L12 Zr3Al was studied in ML-DFT (r2SCAN), where its colour parameter L* equals 80.